ML estimates for materials that may not exist.

According to ML-r²SCAN+rVV10, HgTe(10-12) [P-3m1] has a specific surface energy of 0.25 J/m².